Estimates, from a fitted model

Columns: ML-estimated atomic volume Ω [Å³ per atom]; ML-estimated Debye temperature Θ_D [K]
AgYS2 is 22.6 240
Rb2CuBr3 is 34.5 140
Bi3.94Ce0.06Se3 is 30.1 160
EuGeRh is 20.4 210
La0.5Sr0.5Sc0.66Ni0.34O3 is 12.36 480
Sr2ScB2ClO6 is 13.95 430
Zr3AlCo2 is 17.22 330
LuGa3HgPb2O9 is 14.77 280
NaNiBr3 is 25.7 160
ZrMnGe is 16.56 410
O9H9BiBr3Se2 is 14.09 210
Ge6BH4O2F (C2/c, No. 15) is 15.52 250
TlAsSe3 is 27.1 140
Ba3Sm2 is 50.1 120
Na7V5Te6 is 25.2 200
Yb2MgPb3O9 (P-3m1, No. 164) is 13.44 320
Ba3Ni4SbS6O is 21.1 260
CoPH6C4O4 (P21/c, No. 14) is 10.16 350
TlV3S2I12 is 36.5 110
Nd2NbSi3 is 20.8 380
HfFeSi2 is 14.12 440
Cs4Ca3F10 (Cmce, No. 64) is 20.1 270
GeS0.25Te0.75 is 25.8 210
NaK2FeP2O8 is 13.50 450
O9Ru4Tl2 is 13.20 280
MgMoH8Pb2N2O4 (P21/c, No. 14) is 11.47 270
RhN2 is 8.89 690
P-3m1 As2Pd3Se8 is 24.1 160
HS2O3 (P2/c, No. 13) is 14.90 230
Ba4AgH6N2Cl is 18.93 220
CsLaS2O6 is 16.96 270
V3Fe3H10C5Br4O2 is 13.49 270